Estimated by a model fitted to DFT

Q: What does ML-estimated r²SCAN+rVV10 give for a tetragonal TaAs(101)/hexagonal Ru(0001) stack?
A: The interfacial work of separation is 3.99 J/m².

Q: What does ML-estimated r²SCAN+rVV10 give for a cubic LaRu2(100)/perovskite YScO3(100) stack (remark: this method failed a lab check: work of separation)?
A: The interfacial work of separation is 1.71 J/m².

Task: estimate the ML-estimated r²SCAN+rVV10 result for a cubic TiW(111) [bcc (111)]/C15 LuIr2(111) stack.
Answer: interfacial work of separation 4.96 J/m²

Q: What does ML-estimated r²SCAN+rVV10 give for a trigonal CaMg2Bi2(0001)/cubic InP(110) stack?
A: The interfacial work of separation is 0.86 J/m².

Q: What does ML-estimated r²SCAN+rVV10 give for an antiperovskite Ti3AlN(111)/trigonal Ag2F(10-10) stack?
A: The interfacial work of separation is 3.54 J/m².

Q: What does ML-estimated r²SCAN+rVV10 give for I4/mcm Pt3Ge(211) on Pm-3m Fe4N(111)?
A: The interfacial work of separation is 4.28 J/m².

Q: What does ML-estimated r²SCAN+rVV10 give for a tetragonal CoSn2(100)/orthorhombic ZnGeN2(100) stack (remark: this method failed a lab check: work of separation)?
A: The interfacial work of separation is 1.7 J/m².

Q: What does ML-estimated r²SCAN+rVV10 give for a cubic ZnS(110)/cubic NaCl(110) stack?
A: The interfacial work of separation is 0.76 J/m².

Task: estimate the ML-estimated r²SCAN+rVV10 result for MgWO4(−111) with a Sr(111) overlayer (remark: this method failed a lab check: a work of adhesion's change between two substrates).
Answer: interfacial work of separation 1.32 J/m²

Q: What does ML-estimated r²SCAN+rVV10 give for Cmcm TaB(001) on P63/mmc YCuO2(11-22) (remark: this method failed a lab check: work of separation)?
A: The interfacial work of separation is 2.61 J/m².

Q: What does ML-estimated r²SCAN+rVV10 give for a MAX-phase Ti2GaN(0001)/hexagonal AlN(0001)A stack (remark: this method failed a lab check: work of separation)?
A: The interfacial work of separation is 4.46 J/m².

Task: estimate the ML-estimated r²SCAN+rVV10 result for an orthorhombic GdAlO3(001)/tetragonal HfO2(100) stack.
Answer: interfacial work of separation 2.16 J/m²

Q: What does ML-estimated r²SCAN+rVV10 give for a hcp Er(0001)/TiSi2(010) (Cmcm) stack?
A: The interfacial work of separation is 3.68 J/m².

Task: estimate the ML-estimated r²SCAN+rVV10 result for a CsCl-type ThTe(110)/cubic LaMg(111) stack.
Answer: interfacial work of separation 1.42 J/m²

Q: What does ML-estimated r²SCAN+rVV10 give for a tetragonal HfSiS(001)/cubic LuPd(100) stack?
A: The interfacial work of separation is 2.35 J/m².

Q: What does ML-estimated r²SCAN+rVV10 give for a hexagonal ScB2(10-11)/orthorhombic SrSn(001) stack?
A: The interfacial work of separation is 1.35 J/m².